Estimates from a network trained on simulations.

NdTeO4I [P-1], Pm-for-Nd substitution | ML-HSE06 hybrid DFT (remark: further charges may be stable; 4f levels left out) | charge-state transition level (+1/0) referenced to the VBM 0.33 eV
IrSbSe [P213], N on Se's site | ML-r2SCAN with HSE06 band edges (remark: further charges may be stable) | charge-state transition level (+1/0) referenced to the VBM 0.36 eV
KLi4NbO5 [P-1], Mg-for-Li substitution | ML-r2SCAN with HSE06 band edges (remark: further charges may be stable) | charge-state transition level (+1/0) referenced to the VBM 4.70 eV
ordered Sn0.75Ge0.25O2 [Immm], Pm-for-Ge substitution | ML-DD-RSH-CAM (remark: further charges may be stable; 4f levels left out) | charge-state transition level (+1/0) referenced to the VBM 0.79 eV
Zr2GeO6 [P2_1/c], Ge on the Zr site | ML-r2SCAN with HSE06 band edges (remark: further charges may be stable) | charge-state transition level (+1/0) referenced to the VBM 1.02 eV
Ca3CO [C222], N-for-O substitution | ML-HSE06 hybrid DFT (remark: further charges may be stable) | charge-state transition level (+1/0) referenced to the VBM 0.04 eV
Ga2O3 [C2/m], Cl-for-O substitution | ML-r2SCAN with HSE06 band edges (remark: further charges may be stable) | charge-state transition level (+1/0) referenced to the VBM 4.17 eV
Mn2ZnAs2 [Ibam], As on the Zn site | ML-DD-RSH-CAM (remark: further charges may be stable) | charge-state transition level (+1/0) referenced to the VBM 0.56 eV
BaSrCu2S3 [C2/c], Ba on the Sr site | ML-HSE06 hybrid DFT (remark: further charges may be stable) | charge-state transition level (+1/0) referenced to the VBM 0.01 eV
MgZn4Te4S [Imm2], Gd on Zn's site | ML-HSE06 hybrid DFT (remark: further charges may be stable; 4f levels left out) | charge-state transition level (+1/0) referenced to the VBM 2.24 eV
Al4TiO8 [C2/m], Al on the Ti site | ML-DD-RSH-CAM (remark: further charges may be stable) | charge-state transition level (+1/0) referenced to the VBM 1.50 eV
BaTe2 [I4/mcm], Cr on Te's site | ML-HSE06 hybrid DFT (remark: further charges may be stable) | charge-state transition level (+1/0) referenced to the VBM 0.01 eV
GaAlP2 [R3m], Si on Ga's site | ML-HSE06 hybrid DFT (remark: further charges may be stable) | charge-state transition level (+1/0) referenced to the VBM 2.23 eV
KNbO3 [R-3], K self-interstitial | ML-r2SCAN with HSE06 band edges (remark: further charges may be stable) | charge-state transition level (+1/0) referenced to the VBM 4.56 eV
Cs3ZnH5 [I4/mcm], Ba-for-Cs substitution | ML-r2SCAN with HSE06 band edges (remark: further charges may be stable) | charge-state transition level (+1/0) referenced to the VBM 3.34 eV
BaMgTe2O7 [Ama2], S-for-O substitution | ML-HSE06 hybrid DFT (remark: further charges may be stable) | charge-state transition level (+1/0) referenced to the VBM 2.14 eV
Y2Ti2O5S2 [I4/mmm], O vacancy | ML-DD-RSH-CAM (remark: further charges may be stable) | charge-state transition level (+1/0) referenced to the VBM 2.21 eV
ZnGaAlO4 [Cmcm], F-for-O substitution | ML-DD-RSH-CAM (remark: further charges may be stable) | charge-state transition level (+1/0) referenced to the VBM 5.90 eV
La2W2O9 [P-1], Re on W's site | ML-HSE06 hybrid DFT (remark: further charges may be stable) | charge-state transition level (+1/0) referenced to the VBM 2.74 eV
Cd4BeSe5 [I-4], Al-for-Be substitution | ML-HSE06 hybrid DFT (remark: further charges may be stable) | charge-state transition level (+1/0) referenced to the VBM 1.98 eV
ordered Li2CuSb0.5P0.5 [Pmn2_1], O-for-Sb substitution | ML-r2SCAN+rVV10 with HSE06 band edges (remark: further charges may be stable) | charge-state transition level (+1/0) referenced to the VBM 0.32 eV
ordered Cd0.875Zn0.125Te [F-43m], Cr-for-Zn substitution | ML-r2SCAN+rVV10 with HSE06 band edges (remark: further charges may be stable) | charge-state transition level (+1/0) referenced to the VBM 0.23 eV
ordered Sn0.5Ge0.5O2 [I4_1md], Cl-for-O substitution | ML-HSE06 hybrid DFT (remark: further charges may be stable) | charge-state transition level (+1/0) referenced to the VBM 3.06 eV
ScIn5Al6O18 [Cm], O self-interstitial | ML-r2SCAN with HSE06 band edges (remark: further charges may be stable) | charge-state transition level (+1/0) referenced to the VBM 1.13 eV